Crystal; Theory; Remark; Electron barrier from the first layer into the second [eV]
AlAs0.125Sb0.875/In0.5625Al0.4375As0.75Sb0.25 on AlAs0.375Sb0.625(001); ML-HSE06 with spin–orbit coupling; this method failed a lab check; -0.59
Hg0.6875Zn0.3125S0.375Te0.625/InAs, strained to ZnTe (001); ML-HSE06 with spin–orbit coupling; this method failed a lab check; -0.08
AlxGa1−xN (x = 0.25)/InxAl1−xN (x = 0.1875), strained to Al0.1875Ga0.8125N (0001); ML-HSE06 with spin–orbit coupling; this method failed a lab check; 0.01
GaAs1−xSbx (x = 0.8125)/AlxGa1−xSb (x = 0.1875), strained to In0.75Al0.25As (001); ML-HSE06 with spin–orbit coupling; this method failed a lab check; 0.34